InSiAs [Imm2], interstitial Li atom (Li(i)) / an ML model of the study of a defect (r2SCAN+rVV10, against HSE06's band edges) (remark: further charges may be stable) / defect formation energy for a midgap Fermi level, minimized over the allowed atomic chemical potentials 0.47 eV
GaInP2 [I-42d], interstitial P, in the growth that favours it most / ML-r2SCAN with HSE06 band edges (remark: further charges may be stable) / energy of defect formation with the Fermi level at the gap centre 3.11 eV
HgCd2Te3 [Cmc2_1], Na incorporated on the Cd sublattice (Na(Cd)), growth conditions giving the lowest defect formation energy / ML-r2SCAN+rVV10 with HSE06 band edges (remark: further charges may be stable) / energy of defect formation with the Fermi level at the gap centre 0.48 eV
Li5MnO4 [P-1], Pb incorporated on the Mn sublattice (Pb(Mn)) / an ML model of the study of a defect (r2SCAN+rVV10, against HSE06's band edges, with one trapped carrier's self-interaction removed) (remark: further charges may be stable) / defect formation energy for a midgap Fermi level, minimized over the allowed atomic chemical potentials 2.03 eV
CaLiBiTe3 [P2_1/m], Ca vacancy (V(Ca)), growth conditions giving the lowest defect formation energy / ML-r2SCAN+rVV10 with HSE06 band edges (remark: further charges may be stable) / energy of defect formation with the Fermi level at the gap centre 0.21 eV
ordered AlSb0.5As0.5 [I-42d], native As interstitial (As(i)), growth conditions giving the lowest defect formation energy / ML-r2SCAN+rVV10 with HSE06 band edges (remark: further charges may be stable) / energy of defect formation with the Fermi level at the gap centre 3.51 eV
Ca4MgO5 [C2/m], interstitial Li atom (Li(i)) / an ML model of the study of a defect (r2SCAN, against HSE06's band edges) (remark: further charges may be stable) / defect formation energy for a midgap Fermi level, minimized over the allowed atomic chemical potentials 0.43 eV
ZnSnF6 [R-3], interstitial H, in the growth that favours it most / ML-r2SCAN with HSE06 band edges (remark: further charges may be stable) / energy of defect formation with the Fermi level at the gap centre -0.19 eV
kesterite Ag2ZnSnTe4, vanadium incorporated on the Zn sublattice, growth conditions giving the lowest defect formation energy / ML-r2SCAN+rVV10 with HSE06 band edges (remark: further charges may be stable) / energy of defect formation with the Fermi level at the gap centre 1.02 eV
MgCd2As2 [I4_1/acd], interstitial H atom (H(i)), growth conditions giving the lowest defect formation energy / ML-r2SCAN+rVV10 with HSE06 band edges (remark: further charges may be stable) / energy of defect formation with the Fermi level at the gap centre 1.29 eV
AgZn3GaS5 [P1], Ir on Ga's site / an ML model of the study of a defect (r2SCAN, against HSE06's band edges) (remark: further charges may be stable) / defect formation energy for a midgap Fermi level, minimized over the allowed atomic chemical potentials 2.20 eV
HgCd2Te2Se [Cmc21], F on Se's site, in the growth that favours it most / ML-r2SCAN+rVV10 with HSE06 band edges (remark: further charges may be stable) / energy of defect formation with the Fermi level at the gap centre 0.97 eV
CaYAuS3 [Cmcm], interstitial Ag atom (Ag(i)) / an ML model of the study of a defect (r2SCAN+rVV10, against HSE06's band edges) (remark: further charges may be stable) / defect formation energy for a midgap Fermi level, minimized over the allowed atomic chemical potentials 1.30 eV
SrLaGa3O7 [Cmm2], interstitial H, in the growth that favours it most / ML-r2SCAN with HSE06 band edges (remark: further charges may be stable) / energy of defect formation with the Fermi level at the gap centre 0.35 eV
WAsO4 [I41md], F on O's site, in the growth that favours it most / ML-r2SCAN with HSE06 band edges (remark: further charges may be stable) / energy of defect formation with the Fermi level at the gap centre 0.73 eV
Li2Sr2TiSe5 [C2/m], interstitial H / an ML model of the study of a defect (r2SCAN, against HSE06's band edges) (remark: further charges may be stable) / defect formation energy for a midgap Fermi level, minimized over the allowed atomic chemical potentials 0.71 eV
Ca4P2O [I4/mmm], interstitial O, in the growth that favours it most / ML-r2SCAN+rVV10 with HSE06 band edges (remark: further charges may be stable) / energy of defect formation with the Fermi level at the gap centre 1.62 eV
Ge2As2Se5 [P-3m1], interstitial H / an ML model of the study of a defect (r2SCAN+rVV10, against HSE06's band edges) (remark: further charges may be stable) / defect formation energy for a midgap Fermi level, minimized over the allowed atomic chemical potentials 1.14 eV
MgAlSbTe [R3m], N incorporated on the Te sublattice (N(Te)), growth conditions giving the lowest defect formation energy / ML-r2SCAN+rVV10 with HSE06 band edges (remark: further charges may be stable) / energy of defect formation with the Fermi level at the gap centre 2.32 eV
Ba3SnO4 [Pmn21], Ni on Sn's site / an ML model of the study of a defect (r2SCAN, against HSE06's band edges, with one trapped carrier's self-interaction removed) (remark: further charges may be stable) / defect formation energy for a midgap Fermi level, minimized over the allowed atomic chemical potentials 1.40 eV
Hf3TiO8 [I-42m], interstitial Ti, in the growth that favours it most / ML-r2SCAN with HSE06 band edges (remark: further charges may be stable) / energy of defect formation with the Fermi level at the gap centre -0.42 eV
Fe7Ge3S13 [Cc], Nb incorporated on the Ge sublattice (Nb(Ge)), growth conditions giving the lowest defect formation energy / ML-r2SCAN+rVV10 with HSE06 band edges (remark: further charges may be stable) / energy of defect formation with the Fermi level at the gap centre 1.77 eV
NaTl3W2O8 [P-3m1], interstitial Ge atom (Ge(i)) / an ML model of the study of a defect (r2SCAN, against HSE06's band edges, with one trapped carrier's self-interaction removed) (remark: further charges may be stable) / defect formation energy for a midgap Fermi level, minimized over the allowed atomic chemical potentials 3.05 eV
MgInAlS4 [R3m], native S interstitial (S(i)), growth conditions giving the lowest defect formation energy / ML-r2SCAN+rVV10 with HSE06 band edges (remark: further charges may be stable) / energy of defect formation with the Fermi level at the gap centre 1.29 eV
Mg2GeSe4 [Pnma], F incorporated on the Se sublattice (F(Se)), growth conditions giving the lowest defect formation energy / ML-r2SCAN with HSE06 band edges (remark: further charges may be stable) / energy of defect formation with the Fermi level at the gap centre 1.59 eV
In6S7 [P2_1/m], interstitial Zn atom (Zn(i)) / an ML model of the study of a defect (r2SCAN+rVV10, against HSE06's band edges) (remark: further charges may be stable) / defect formation energy for a midgap Fermi level, minimized over the allowed atomic chemical potentials 1.34 eV
BaYO(BO3) [P-6], Ba-on-B antisite (Ba(B)), growth conditions giving the lowest defect formation energy / ML-r2SCAN with HSE06 band edges (remark: further charges may be stable) / energy of defect formation with the Fermi level at the gap centre 3.37 eV
CdAuS2 [P-1], Pm incorporated on the Au sublattice (Pm(Au)) / an ML model of the study of a defect (r2SCAN+rVV10, against HSE06's band edges) (remark: further charges may be stable) / defect formation energy for a midgap Fermi level, minimized over the allowed atomic chemical potentials 2.00 eV
CuLaS2 [P3m1], Cu vacancy (V(Cu)), growth conditions giving the lowest defect formation energy / ML-r2SCAN with HSE06 band edges (remark: further charges may be stable) / energy of defect formation with the Fermi level at the gap centre -0.15 eV
Sr3Mo2N6 [Imm2], N vacancy (V(N)), growth conditions giving the lowest defect formation energy / ML-r2SCAN with HSE06 band edges (remark: further charges may be stable) / energy of defect formation with the Fermi level at the gap centre -0.06 eV
CaGaO(BO3) [Ccc2], C incorporated on the O sublattice (C(O)), growth conditions giving the lowest defect formation energy / ML-r2SCAN with HSE06 band edges (remark: further charges may be stable) / energy of defect formation with the Fermi level at the gap centre 4.09 eV
CH4 [I-42m], P incorporated on the C sublattice (P(C)), growth conditions giving the lowest defect formation energy / ML-r2SCAN with HSE06 band edges (remark: further charges may be stable) / energy of defect formation with the Fermi level at the gap centre 2.25 eV